Learned estimates of DFT results for real and hypothetical materials (not calculations)

Fm-3m Au(111) on P42/mnm MgSb2O6(100)
functional: ML-r2SCAN+rVV10 with HSE06 band edges
remark: this method failed a lab check
n-type barrier height: 0.18 eV

RuO2 (101) [P4_2/mnm] on an AlInP2 (100) [P-4m2] [zincblende (110)] substrate, lattice match 2
functional: ML-r2SCAN+rVV10 with HSE06 band edges
remark: this method failed a lab check
n-type barrier height: 1.28 eV

ScAl3 (110) [Pm-3m] on an InP (110) [F-43m] substrate, lattice match 2
functional: ML-r2SCAN+rVV10 with HSE06 band edges
remark: this method failed a lab check
n-type barrier height: 0.44 eV

TaAs2 (20-1) [C2/m] on a Cu2ZnSiTe4 (110) [I-42m] substrate, lattice match 3
functional: ML-r2SCAN+rVV10 with HSE06 band edges
remark: this method failed a lab check
n-type barrier height: 0.52 eV